These calculated values have been blurred a little, so none is exact.

Based on approximate r2SCAN+rVV10 with HSE06 band edges, the conduction band discontinuity ΔE_c (positive if higher in the film) for NaF(100) (Fm-3m)/ScAuSn(100) (F-43m) is estimated at 1.25 eV.
The value we adopt for the approximate r2SCAN meta-GGA energy barrier for three-dimensional migration of N migration by the vacancy mechanism in AlAs (F-43m, zinc-blende, on As's site, paired with a vacancy of As, charge +1) is 2.9 eV.
The approximate HSE06 hybrid DFT functional places the transition level (+1/−1) above E_v for interstitial H in α-quartz GeO2 (P3121) (remark: the host may rearrange around H_i(-1)) at 4.49 eV.
Question: For the (Cu_Ga–Si_As) defect complex in zinc-blende gallium monoarsenide (F-43m) (remark: Cu_Ga–Si_As can rearrange into a lower defect), what is the triple acceptor level (−2/−3) above E_v in approximate r2SCAN meta-GGA? Answer: about 1.4 eV.
With the approximate r2SCAN meta-GGA functional, the highest TS energy among impurity hops for migration of the Mn_Ni–V_Ni pair in nickel disilicide (Fm-3m, fluorite-type) (remark: The final single points moved r2SCAN's barrier by +0.35 eV, so it depends on the k-points, or on which electronic state a run finds; In r2SCAN the search met a form with two or more host atoms on other elements' sites, 1.5 eV under the path's top; The r2SCAN search in 96 sites also met a path whose top is at only about 3.0 eV) works out to about 4.07 eV.
The approximate r2SCAN meta-GGA value of the impurity segregation energy (interface minus bulk Si0.5Ge0.5) for Si0.5Ge0.5 on Ge(001) with a substitutional P impurity (Ge or Si site) at the interface (areal density 1.55 × 10¹⁴ cm⁻²) (remark: the alloy is an ordered stand-in) is about 0.01 eV.
At the approximate HSE06 with spin–orbit coupling level, the conduction band discontinuity ΔE_c (positive if higher in the second layer) for a Hg0.625Mg0.375Se/ZnTe heterostructure, strained to Hg0.625Mg0.375Se (110) is about 2.03 eV.
The value we adopt for the approximate r2SCAN meta-GGA pair binding energy for (O_N–V_Ga)′ from O_N^• + V_Ga′′ (> 0 is attractive) of the (O_N–V_Ga) defect complex in α-gallium mononitride is 2.03 eV.
The approximate r2SCAN+rVV10 with HSE06 band edges number for the conduction band discontinuity ΔE_c (positive if higher in the top layer) of Mo0.5W0.5Se2 on PtS2 is about 0.42 eV.
Going by approximate r2SCAN meta-GGA, the pair binding energy for (Ta_Zr–H_i)′ from Ta_Zr^× + H_i′ (> 0 is attractive) for the (Ta_Zr–H_i) defect complex in baddeleyite (zirconium(IV) oxide) should be about 0.17 eV.
The approximate HSE06 hybrid DFT result for the impurity segregation energy (interface minus bulk Al0.5Ga0.5As) of substitutional B on the Al or Ga site at the Al0.5Ga0.5As/GaAs(001) heterointerface (areal density 1.56 × 10¹⁴ cm⁻²) is about 0.0 eV.
Entry for the 2D heterostructure PbO/MoSeS: approximate r2SCAN+rVV10 with HSE06 band edges conduction band discontinuity ΔE_c (positive if higher in the top layer) = about 2.0 eV.
This section concerns the 2D heterostructure Bi2Te2S/MoSi2N4, whose conduction band discontinuity ΔE_c (positive if higher in the top layer) in approximate r2SCAN+rVV10 with HSE06 band edges is -1.68 eV.
If you need the change in electron Schottky barrier height for the a-Ti0.50Si0.50/Si contact with Si-site Se in the film (wide sample #9, site #1, neighbors 2 × Ti, 2 × Si), approximate HSE06 (VASP, unrelaxed) gives about -0.07 eV.
